AgPd/amorphous ZrO2; ML-r2SCAN meta-GGA (remark: a learned potential made the glass; this method failed a lab check); effective metal work function 4.47 eV
Hf3Ca on amorphous Al2O3; ML-r2SCAN meta-GGA (remark: a learned potential made the glass; this method failed a lab check); effective metal work function 3.28 eV
crystalline Fe3HfN4/amorphous Al2O3, interfacial oxygen 4.5 nm⁻²; ML-r2SCAN meta-GGA (remark: a learned potential made the glass; this method failed a lab check); effective metal work function 5.09 eV
AlPb/amorphous Al2O3; ML-r2SCAN meta-GGA (remark: a learned potential made the glass; this method failed a lab check); effective metal work function 3.82 eV
largely disordered HfMn/amorphous ZrO2, interfacial oxygen 2 nm⁻²; ML-r2SCAN meta-GGA (remark: a learned potential made the glass; this method failed a lab check); effective metal work function 3.56 eV
Be3W/amorphous HfSiO4; ML-r2SCAN meta-GGA (remark: a learned potential made the glass; this method failed a lab check); effective metal work function 4.01 eV
HfSr/amorphous HfO2, interfacial oxygen 7 nm⁻²; ML-r2SCAN meta-GGA (remark: a learned potential made the glass; this method failed a lab check); effective metal work function 3.27 eV
Co3Ga/amorphous ZrO2; ML-r2SCAN meta-GGA (remark: a learned potential made the glass; this method failed a lab check); effective metal work function 4.23 eV